Estimated by a model fitted to DFT

## CoSi(110) (P2₁3)/CoGa(110) (Pm3̄m)
surrogate r2SCAN+rVV10 results
work of separation (WoS): 2.91 J/m^2

## V₃B₄(001) (Immm)/HoRh(100) (Pm3̄m)
surrogate r2SCAN+rVV10 results
work of separation (WoS): 4.64 J/m^2

## CuAl(001) (C2/m)/Na(110) (Im3̄m)
surrogate r2SCAN+rVV10 results
work of separation (WoS): 1.4 J/m^2

## Fe(110) (Im3̄m)/TaIr₃(100) (Pm3̄m)
surrogate r2SCAN+rVV10 results
work of separation (WoS): 5.43 J/m^2